At the ML-r²SCAN level, NdTiGe [P4/nmm] (remark: 4f levels left out) shows a predicted E$_g$ of 0.0 eV.